ML estimates for materials that may not exist.

In4HfZn5 [P4/mmm] was studied in ML-r2SCAN meta-GGA, where its opaque-surface solar absorptance α_sol equals 25.1 %.

Within ML-r2SCAN meta-GGA, Co₂InNb₁₂Sb [Pm3̄] is found to have an opaque-surface solar absorptance α_sol of 33.1 %.

Within ML-r2SCAN+rVV10, BaCaZr2Sb4 [I4mm] is found to have an opaque-surface solar absorptance α_sol of 57.5 %.

La₂CaBaS₄ [P2/m] was studied in ML-r2SCAN+rVV10, where its opaque-surface solar absorptance α_sol equals 57.5 %.